Read every value below as a machine-learned estimate of what the stated method would give, not as a calculation or measurement. Some random noise has been added.

Within the ML-estimated HSE06 hybrid DFT approximation, the binding energy (positive if they attract) (between neutral defects) for Ta at the Ge position complexed with Hf at an interstitial site (Ta_Ge–Hf_i) in zinc-blende SiGe (ordered mixed crystal) takes the value 1.5 eV.
The predicted work of adhesion (energy per area to part the interface into relaxed surfaces, leaving the impurity where the energy is lower) for Cu(001) on HfO2(110) (polar orthorhombic hafnia structure) with 9.6e14 B atoms per square centimetre trapped beneath the film (remark: this method failed a lab check: a work of adhesion's change between two substrates), using ML-estimated r2SCAN+rVV10, is 1.5 J m⁻².
ML-estimated r2SCAN+rVV10 relaxed interfacial work of separation for the Bi(0001)/V-terminated VB2(0001) (aluminium diboride structure) junction incorporating a sheet density of 1.1e15 B atoms per cm² (remark: this method has passed no lab check, and failed one on pairs that react): 0.8 J m⁻².
Using ML-estimated HSE06 hybrid DFT, we find that the complex binding energy (neutral defects, energy released on pairing) for Ru on Si's site next to interstitial Fe in diamond cubic Si (Fd-3m) is 1.6 eV.
